Within ML-HSE06 with spin–orbit coupling, the Al0.0625Ga0.9375As0.5625Sb0.4375/In0.75Ga0.25P0.625Sb0.375 interface on a (110) Cd0.625Mg0.375S substrate (remark: this method failed a lab check) is found to have a valence band offset ΔEv (positive if lower in In0.75Ga0.25P0.625Sb0.375) of 0.0 eV.